Machine-learning estimates, not calculations

We ran estimated r2SCAN+rVV10 on SrSn(001) with an Ag3Sn(100) overlayer and found that its work of separation is 1.2 J/m². We ran estimated r2SCAN+rVV10 on rhombohedral InSe(0001) with a CoAl(110) overlayer (remark: this method failed a lab check: work of separation) and found that its work of separation is 0.8 J/m².